Estimates for ideal, clean interfaces

[ML-predicted r2SCAN+rVV10] ZrCl2(0001) (R3m) with a Mg2GeO4(111) (Fd-3m) overlayer: W_sep = 0.3 J/m²